Approximate values from a learned model for real and hypothetical materials:

monoclinic ZnSi₂PN₅ (P2₁), (100) face
functional: ML-r2SCAN
ionization energy: 5.77 eV

K2AuI5 (I4mm)
functional: ML-r2SCAN+rVV10
conduction-band effective mass: 0.43 m_0

AlW/a-HfSiO₄ gate stack, interfacial oxygen 4.5 nm⁻²
functional: ML-r2SCAN
remark: a learned potential made the glass; this method failed a lab check
WF_eff: 4.21 eV

LaB₆(111) covered by Y(0001)
functional: ML-r2SCAN+rVV10
remark: this method failed a lab check
work of separation: 2.44 J/m2

orthorhombic Sr₂CuO₃ (Immm), (101) face, from the bulk band edges
functional: ML-HSE06
ionization energy: 3.03 eV

amorphous SiO₂/HfO₂ interface modified by an oxide layer of 75 at.% Ta and 25 at.% Zr on a cation basis
functional: ML-r2SCAN
remark: a learned potential made the glass; this method failed a lab check; the HfO2 is largely crystalline
shift in threshold voltage: -0.155 V

KTiW6Si14N28 (P-6), neutral Ti vacancy, Ti-rich
functional: ML-r2SCAN
formation energy E_f: 7.07 eV

hexagonal Ti(0001) on rhombohedral KLaS₂(101̄4)
functional: ML-r2SCAN+rVV10 with HSE06 band edges
remark: this method failed a lab check
φBn: 0.29 eV

rhombohedral CaZrSb₂ (R3̄m)
functional: ML-r2SCAN+rVV10
bulk modulus: 60 GPa

tetragonal NaZnVO₄ (I4̄), (102) face, from the bulk band edges
functional: ML-HSE06
ionization energy: 8.36 eV

monoclinic Hf₂MnIn (P2/m)
functional: ML-r2SCAN
formation energy: -0.15 eV/atom

rhombohedral TaTiOS (R3m)
functional: ML-r2SCAN+rVV10
G: 79 GPa

triclinic C₁₄H₁₀Mg₂S₂ (P1̄)
functional: ML-r2SCAN+rVV10
conduction-band effective mass: 3.0 m_0

tetragonal Ta₃W₅InS (P4mm)
functional: ML-r2SCAN
formation energy: -0.16 eV/atom

a-Lu₀.₈Zn₀.₂O₁.₄ on a Si substrate
functional: ML-r2SCAN with hybrid band edges
remark: a learned potential made the glass; this method failed a lab check
conduction band offset ΔEc (positive if lower in Si): 1.23 eV

VGe2 on CdTe(001)
functional: ML-r2SCAN with HSE06 band edges
remark: this method failed a lab check
φBn: 0.39 eV